Estimates, from a fitted model

Table. ML-estimated workfunction [eV].
BiSeCl is 5.16
BiSbBr4Se is 5.11
LiBi0.37Sm0.63Te2 (lithium bismuth samarium telluride) is 4.69
YTeCl is 4.71
La0.27Sr0.73B6 (lanthanum strontium boride) is 2.54
Mg0.01Si0.99 is 4.83
CPt is 5.45
Cu3PbO (copper lead oxide) is 4.17
CrS4Rh (space group C2/m) is 5.20
intermetallic Zn8Ni5 is 4.49
intermetallic Lu0.23Ho0.77 is 3.19
PSe6AsF6 is 5.40
intermetallic RbHg3 is 3.12
TaC2 (tantalum carbide) (space group P6422) is 4.72
W0.97Cr0.03 is 4.68
Bi1.75Sb0.25Te2.47Se0.53 is 5.10